formula, symmetry, functional, birefringence at 589 nm
hexagonal Ag1 Al2 Cu1 O4, No. 187, ML-r²SCAN shifted to the HSE06 gap, 0.3
monoclinic Al1 F6 Sc1, No. 5, ML-r²SCAN+U+rVV10 shifted to the HSE06 gap, 0.007
hexagonal lanthanum heptatantalate, No. 188, "an ML model of an independent-particle absorption spectrum (r²SCAN, shifted to HSE06's gap)", 0.07
Cs3Co4P12O36, Cm, ML-r²SCAN+U shifted to the HSE06 gap, 0.03
trigonal B2 Br8 Cs1 Rb1, No. 147, ML-r²SCAN+rVV10 shifted to the HSE06 gap, 0.008
orthorhombic Al1 N4 Sc1 Sr3, No. 18, ML-r²SCAN shifted to the HSE06 gap, 0.06
orthorhombic Bi3 O7 Sc1, No. 40, ML-r²SCAN+U shifted to the HSE06 gap, 0.24
C10H6AgNO2, C2/c, ML-r²SCAN+rVV10 shifted to the HSE06 gap, 0.5
tetragonal Cl6 Pt1 Ti1, No. 98, ML-r²SCAN+U+rVV10 shifted to the HSE06 gap, 0.3
monoclinic Bi2 K2 La1 O24 Rb1 Te6, No. 15, ML-r²SCAN shifted to the HSE06 gap, 0.03
BaUO2(PO4)F, P21/c, ML-r²SCAN shifted to the HSE06 gap, 0.08
rhombohedral Be4 Mn1 O5, No. 160, ML-r²SCAN+U shifted to the HSE06 gap, 0.03
orthorhombic K4 Se2 Sn1 Te2, No. 62, ML-r²SCAN+rVV10 shifted to the HSE06 gap, 0.18
triclinic As3 Mg3 Pb2 Te2 Y1, No. 1, ML-r²SCAN+rVV10 shifted to the HSE06 gap, 0.5
hexagonal Al2 Na3 O12 Ta3, No. 189, ML-r²SCAN shifted to the HSE06 gap, 0.03
monoclinic Ag1 Co1 F7 V1, No. 14, ML-r²SCAN+U shifted to the HSE06 gap, 0.14
orthorhombic K1 Pd1 Rb1 S2, No. 44, ML-r²SCAN+rVV10 shifted to the HSE06 gap, 0.9
monoclinic Br3 N4 P2 Sb3 Sr15, No. 9, ML-r²SCAN+rVV10 shifted to the HSE06 gap, 0.10
Y3NiGaS7, P63, ML-r²SCAN shifted to the HSE06 gap, 0.05
BaLa2Nd15Rh6O40, P1, ML-r²SCAN shifted to the HSE06 gap, 0.6
tetragonal Ac3 O6 Sm1, No. 119, ML-r²SCAN shifted to the HSE06 gap, 0.006
rhombohedral In2 O8 Sn1 W1, No. 166, ML-r²SCAN shifted to the HSE06 gap, 0.15
rhombohedral Ga2 K1 La5 Te11, No. 148, ML-r²SCAN shifted to the HSE06 gap+SOC, 0.12
orthorhombic F6 K1 Pb2 Rb1, No. 38, ML-r²SCAN shifted to the HSE06 gap, 0.022
orthorhombic Br1 I2 K3, No. 71, ML-r²SCAN shifted to the HSE06 gap+SOC, 0.0025
monoclinic Ag2 F6 Zr1, No. 15, ML-r²SCAN shifted to the HSE06 gap, 0.03
β-zirconium chloronitride, -, ML-r²SCAN+rVV10 shifted to the HSE06 gap, 0.13
SrCOSe2, P-1, ML-r²SCAN shifted to the HSE06 gap, 0.9
rhombohedral tricalcium uranate, No. 146, ML-r²SCAN shifted to the HSE06 gap, 0.023
monoclinic C4H4FN3O, No. 14, ML-r²SCAN+rVV10 shifted to the HSE06 gap, 0.5
triclinic yttrium metaborate, No. 1, ML-r²SCAN shifted to the HSE06 gap, 0.07
monoclinic Cs1 F2 O3 Se1 Tm1, No. 14, ML-r²SCAN shifted to the HSE06 gap, 0.09